Estimated by a model fitted to DFT

| formula | method | remark | work of separation [J/m²] |
|---|---|---|---|
| cubic SrMg (111)/orthorhombic Ru5Si3 (010) interface | ML-predicted r2SCAN+rVV10 | - | 2.75 |
| tetragonal WSi2 (001)/pyrochlore Bi2Ir2O7 (100) interface | ML-predicted r2SCAN+rVV10 | - | 2.43 |
| Pm-3m ZrRu(111) on Fm-3m Ca(100) | ML-predicted r2SCAN+rVV10 | - | 2.68 |
| rhombohedral perovskite CsGeI3 (11-20)/rhombohedral RbErO2 (0001) interface | ML-predicted r2SCAN+rVV10 | - | 0.23 |
| I4/mmm SrGa4(101) on Pm-3m Ti3InN(100) | ML-predicted r2SCAN+rVV10 | - | 2.45 |
| I-42d ZnGeP2(100) on I4/mmm Sr2ZnN2(001) | ML-predicted r2SCAN+rVV10 | - | 1.35 |
| Pnma SrHfO3(101) on Cmc21 SrBi2Ta2O9(100) | ML-predicted r2SCAN+rVV10 | - | 1.94 |
| monoclinic TaS3 (10-2)/rhombohedral ScAlCO (01-12) interface | ML-predicted r2SCAN+rVV10 | this method failed a lab check: work of separation | 0.89 |
| orthorhombic perovskite SrNbO3 (010)/hexagonal Nb2GaC (0001) interface | ML-predicted r2SCAN+rVV10 | - | 2.94 |
| tetragonal NiSi3P4 (100)/B2 TlCl (100) interface | ML-predicted r2SCAN+rVV10 | - | 0.27 |
| I4/mcm Ta2Ni(211) on Pnnm NiSb2(010) | ML-predicted r2SCAN+rVV10 | - | 3.03 |
| cubic Laves phase ZrW2 (111)/trigonal MgI2 (0001) interface | ML-predicted r2SCAN+rVV10 | this method failed a lab check: work of separation | 0.59 |
| Rh (001) bonded to BeAl2O4 (101) | ML-predicted r2SCAN+rVV10 | this method failed a lab check: a work of adhesion's change between two substrates | 1.91 |
| tetragonal Sn (110)/orthorhombic BaZnOS (001) interface | ML-predicted r2SCAN+rVV10 | this method failed a lab check: work of separation | 0.53 |
| CsCl-type TiRe (100)/hexagonal Zr (0001) interface | ML-predicted r2SCAN+rVV10 | - | 5.67 |
| orthorhombic YAlO3 (100)/cubic BN (110) interface | ML-predicted r2SCAN+rVV10 | - | 1.98 |
| I4/mmm NbPd3(001) on Pnma PdGe(101) | ML-predicted r2SCAN+rVV10 | - | 3.36 |
| Ca(001) on TiSi2(111) (C49 structure) | ML-predicted r2SCAN+rVV10 | this method has passed no lab check, and failed one on pairs that react | 2.01 |
| tetragonal Zr5Te4 (110)/orthorhombic BaPd (111) interface | ML-predicted r2SCAN+rVV10 | - | 1.04 |
| R-3m PtTe(0001) on P-3m1 Ac2O3(0001) | ML-predicted r2SCAN+rVV10 | this method failed a lab check: work of separation | 1.21 |
| Pbcn W2C(010) on P42/n Ag4SiO4(110) | ML-predicted r2SCAN+rVV10 | this method failed a lab check: work of separation | 2.86 |
| Ti (0001) bonded to B-terminated YB2 (0001) | ML-predicted r2SCAN+rVV10 | this method has passed no lab check, and failed one on pairs that react | 6.97 |
| hexagonal Ru (0001)/hexagonal YSi2 (10-11) interface | ML-predicted r2SCAN+rVV10 | - | 3.7 |
| hexagonal BaAg5 (10-10)/tetragonal TiGa3 (101) interface | ML-predicted r2SCAN+rVV10 | - | 2 |
| tetragonal Pb2ZrTiO6 (110) [perovskite (100)]/tetragonal CdSnP2 (100) interface | ML-predicted r2SCAN+rVV10 | - | 0.59 |
| tetragonal Ta4N5 (100)/CsCl-type HoRh (100) interface | ML-predicted r2SCAN+rVV10 | - | 3.51 |
| cubic GeTe (111)/tetragonal Rb2HgO2 (101) interface | ML-predicted r2SCAN+rVV10 | - | 0.78 |
| fcc Cu (100)/scheelite-type CaZnF4 (112) interface | ML-predicted r2SCAN+rVV10 | this method failed a lab check: work of separation | 0.77 |
| orthorhombic GeS (100)/hexagonal SrCuAs (0001) interface | ML-predicted r2SCAN+rVV10 | - | 0.83 |
| Pt (111) bonded to Ti-terminated Ti3SiC2 (0001) | ML-predicted r2SCAN+rVV10 | this method has passed no lab check, and failed one on pairs that react | 6.2 |
| monoclinic SrBi2O4 (100)/tetragonal CuInSe2 (101) interface | ML-predicted r2SCAN+rVV10 | - | 0.33 |
| tetragonal BaSrTi2O6 (100) [perovskite (110)]/tetragonal ZnGeP2 (110) interface | ML-predicted r2SCAN+rVV10 | - | 1.02 |